Estimates, from a fitted model

For each compound: ML-estimated a-axis length [ångströms]; ML-estimated shear modulus [GPa]; ML-estimated atomic volume Ω [Å³]; ML-estimated enthalpy of formation ΔH_f [eV atom⁻¹]
Ru₃P (I-4): 8.5 90 13.33 -0.32
Zn₀.₀₄Ag₀.₉₆ (Fm-3m): 6.18 30 16.92 0.00
Ba₀.₉₂Ni₄Sb₃.₈Sn₈.₂ (Im-3): 8.4 40 22.9 -0.33
Nb0.93Zr0.07 (Im-3m): 4.46 33 18.37 -0.03
Ca3Co1.66Ir0.34O6 (R-3c): 9.5 50 12.11 -2.39
TbGe₂Co₃ (P6/mmm): 5.35 90 14.64 -0.52
BaEr₂CoS₅ (I4/mcm): 8.2 37 22.0 -1.97
Nd0.85Tm0.15MnAsO (P4/nmm): 4.05 39 18.19 -2.03
H₂LuNaO₉S₂ (P3₁21): 7.7 22 11.98 -2.04
MgCrGa₂Ru₄ (P4/mmm): 4.74 90 13.83 -0.25
Dy₀.₉₇Ho₀.₀₃Si₂Fe₂ (I4/mmm): 3.90 71 15.30 -0.61
GdAu2Br2 (P42/mnm): 6.13 14 25.6 -1.16
TmVCu₄ (F-43m): 6.5 47 14.64 -0.11
Nb₄Co₂C (Fd-3m): 11.2 90 14.06 -0.34
EuYTi₄N₇ (P6₃mc): 5.16 120 11.57 -1.72
VGe₂ (I4/mmm): 4.58 110 14.91 -0.16
EuSiSn (P6₃/mmc): 4.50 32 24.9 -0.59
Cs₂CdPdCl₆ (I4/mmm): 8.7 11 29.1 -1.55
LuInRu₂ (Fm-3m): 6.11 68 17.44 -0.34
Sr₅Nb₄S₁₅ (P-3m1): 5.92 25 22.8 -1.62
CsZnAlF₆ (Fd-3m): 9.8 29 14.51 -3.37
Nb₃IBr₀.₆Cl₅.₄ (Pa-3): 10.3 15 24.8 -1.34
Rb1.8K0.2PdCl6 (Fm-3m): 10.1 7.4 27.0 -1.39
ZnFeAsF (P4/nmm): 3.75 34 14.44 -1.11
CoSnAu (F-43m): 5.16 44 16.60 -0.06
Tb₄RhCd (F-43m): 13.8 25 26.2 -0.48
Er10Tl3Ir (P63/mmc): 8.7 34 26.8 -0.49
Zr2.97H0.03InB0.89 (Pm-3m): 4.43 69 19.47 -0.54
VPSe (P4/nmm): 4.38 67 16.16 -0.72
GaSe2 (P-3m1): 5.38 16 25.3 -0.61
LaFeSi3 (I4mm): 4.18 69 17.16 -0.57
ZnHgAsF (P4/nmm): 4.21 18 18.28 -0.92